Estimates, from a fitted model

# ML-estimated volume per atom [Å³ per atom]; ML-estimated shear modulus [GPa]; ML-estimated polycrystalline bulk modulus [GPa]
CeAs2N2O8 = 15.80, 19, 36.9
KCs2DyF6 = 21.0, 16, 32.4
cubic Au2Ge (Fd-3m, no. 227) = 17.55, 22, 121
Ba2Ca3Ta4O15 = 13.57, 69, 119
ScCuW2O8 = 11.60, 50, 140
HfCo0.05Rh0.95Ge = 16.20, 80, 177
Sr0.25Mn0.75S = 21.1, 28, 51
Zn0.3Be0.7Sb = 20.7, 45, 65